formula & space group & functional & remark & highest Γ-point phonon frequency [1/cm] \\
\hline
manganese iridium bromide (MnIrBr₆) & C2/m, No. 12 & ML-r2SCAN meta-GGA & without LO-TO splitting & 244 \\
cesium iron molybdenum sulfide (Cs₂FeMoS₄) & Fddd, No. 70 & ML-r2SCAN meta-GGA & without LO-TO splitting & 431 \\
intermetallic ScMg₅Ga₆ & Immm, No. 71 & ML-r2SCAN meta-GGA & without LO-TO splitting & 270 \\
KLiAgPS₄ & I4̄, No. 82 & ML-r²SCAN+rVV10 & without LO-TO splitting & 538 \\
SrCaMg₂SnGe & P1, No. 1 & ML-r2SCAN meta-GGA & without LO-TO splitting & 261 \\
dysprosium tin selenide (Dy₂SnSe₄) & P2/m, No. 10 & ML-HSE06 hybrid DFT & without LO-TO splitting & 189 \\
CsTi2SbO6 & R3 & ML-r2SCAN meta-GGA & without LO-TO splitting & 794 \\
Sc5Os4In & P4/m & ML-r2SCAN meta-GGA & without LO-TO splitting & 292 \\
Ce2I3Cl3 & I41/acd & ML-r²SCAN+U & without LO-TO splitting & 229 \\
K2Ta2VS5O2 & P-3 & ML-r²SCAN+U+rVV10 & without LO-TO splitting & 745 \\
CaCoFeF6 & P42nm & ML-r²SCAN+U & without LO-TO splitting & 509 \\
potassium sodium iron oxide (KNa₂FeO₃) & Pnma, No. 62 & ML-r2SCAN meta-GGA & without LO-TO splitting & 709 \\